Crystal & Symmetry & Method & Single-crystal elastic constant C12 [GPa] \\
\hline
Zn$_{2}$Na$_{3}$O$_{8}$ & R-3m & ML-r2SCAN+U & 46 \\
Sn$_{14}$NiCo$_{3}$Zn$_{7}$P$_{23}$ & Cc & ML-r2SCAN+rVV10 & 51 \\